Output of a DFT surrogate for possibly hypothetical materials:

| Formula | Symmetry | Case | Method | Remark | Formation energy with Fermi level in mid gap [eV] |
|---|---|---|---|---|---|
| Ba₃Tl₆As₂PbSe₁₀ | R3m | V_{Tl} center, in the growth that favours it most | ML-r²SCAN+rVV10 with HSE06 band edges | further charges may be stable | -0.1 |